Crystal	Symmetry	Case	Theory	Remark	Result
Mg2(Se2HO4)2(Se2O4)·2H2O	No. 14	-	ML-r2SCAN+rVV10	-	shear modulus μ 18.0 GPa
amorphous Zn53Ga32Si15 oxide	-	-	ML-r2SCAN+rVV10	a learned potential made the glass	formation energy per atom -1.99 eV atom⁻¹
film of CuPd(110) on K-terminated KMgF3(001) (cubic perovskite type)	-	-	ML-r2SCAN+rVV10 with HSE06 band edges	-	n-type barrier height 5.57 eV
Ru2P on β-Ga2O3(001)	-	-	ML-r2SCAN with HSE06 band edges	this method failed a lab check	n-type barrier height 0.91 eV
Ni4B3/GaN(0001)	-	-	ML-r2SCAN with HSE06 band edges	this method failed a lab check	n-type barrier height 1.34 eV
face-centered cubic Pt(100) on top of tetragonal SnO(001)	-	-	ML-r2SCAN+rVV10 with HSE06 band edges	this method failed a lab check	n-type barrier height 0.02 eV
SrPb3W4O16	P213	-	ML-r2SCAN meta-GGA	-	electronic dielectric permittivity εel (r2SCAN meta-GGA) 3.74
(118)-oriented TiNb4Mo3 surface	No. 123	-	ML-r2SCAN meta-GGA	-	work function φ 3.86 eV
(01-1)-oriented Y3CuO6 surface	No. 2	from the bulk band edges	ML-r2SCAN meta-GGA	-	IP 6.24 eV
amorphous zirconium lanthanum oxynitride (Zr0.62La0.38O1.503N0.205)	-	-	ML-r2SCAN+rVV10	a learned potential made the glass	tensile modulus 109 GPa
iron diarsenide	No. 71	single As ↔ Fe site swap, charge: 0	ML-r2SCAN meta-GGA	-	formation energy of a pair of neighbouring anti-site defects 3.99 eV
NbH2/Si(100), with Zn segregated at the interface	-	-	ML-r2SCAN meta-GGA	-	interface energy per unit area 1.07 J/m²